Estimates, from a fitted model

For each compound: ML-estimated melting point T_m [K]; ML-estimated shear modulus [GPa]; ML-estimated total thermal conductivity [W/(m K)]; ML-estimated formation enthalpy [eV/atom]; ML-estimated Debye temperature θ_D [kelvins]
Au$_{2}$Lu 1900 49.5 59 -0.82 219
Ga$_{9}$Lu$_{26}$Ru$_{8}$ 1400 39.8 1.59 -0.59 220
NSn 1300 64 32.0 0.06 348
Ga$_{3}$Te$_{2}$ 820 21.8 2.13 -0.35 212
K2PdBr6 690 6.7 0.78 -1.12 142
Ag3Bi2 740 16.2 13.2 0.04 141
SbF$_{5}$ (antimony(V) fluoride) 370 14.5 2.57 -2.26 234
NiTi$_{3}$ 1400 44.8 8.5 -0.25 376
Pnma CNaOS 630 10.0 1.90 -1.08 269
Cu2InBO4 1400 42.3 3.26 -1.58 382
BiCl$_{5}$ 370 5.7 0.64 -0.67 130
Zr2HfS6 1700 25.5 5.5 -1.77 253
Br$_{6}$K$_{3}$La 900 6.7 0.71 -2.14 146
CoErF$_{7}$K$_{2}$ 1200 28.5 1.76 -3.35 351
Im-3m Ho$_{0.99}$Pr$_{0.01}$ 1700 26.0 10.0 -0.06 188
AgMg$_{2}$S$_{5}$Ta 1400 24.0 1.12 -1.18 251
P6$_{3}$/mmc CsHgS$_{3}$ 760 10.1 0.51 -0.63 141
monoclinic Nd2Rh3HS (C2/m, no. 12) 1500 47.0 13.9 -0.94 257
Cu$_{7}$Mo$_{6}$ 1500 83 53 0.08 406
Cd$_{2}$InO$_{6}$V 1400 41.5 2.95 -1.88 358
P6$_{3}$/mmc CaSn$_{2}$ 1100 23.1 7.6 -0.51 230
C$_{4}$O$_{11}$Pb$_{2}$TeZn 930 21.9 1.12 -1.40 269
YSb2 1500 30.6 11.0 -0.86 237
Cl$_{3}$MgNa 780 14.6 1.65 -2.18 299